Approximate values from a learned model for known or invented materials (not calculations):

Mn2 O4 Zn1 (001) [I4_1/a]
functional: ML-r2SCAN+U
ionization energy: 5.24 eV